Within ML-r2SCAN, a neutral vacancy on the iron sublattice in tetragonal Ti14Fe3W2C16 (P4/mbm, tetragonal) is found to have a change of the net moment by a vacancy of 2.403 μB.
Within ML-r2SCAN, a neutral vacancy on the scandium sublattice in tetragonal ScHfCP (P4/mmm, tetragonal) is found to have a change of the net moment by a vacancy of 0.001 μB.
Within ML-r2SCAN, a neutral vacancy on the nickel sublattice in orthorhombic ThNiPd (Pmma, orthorhombic) is found to have a change of the net moment by a vacancy of 0.000 μB.
A neutral vacancy on the carbon sublattice in orthorhombic LaNbC2 (Pnma, orthorhombic) was studied in ML-r2SCAN, where its change of the net moment by a vacancy equals 0.001 μB.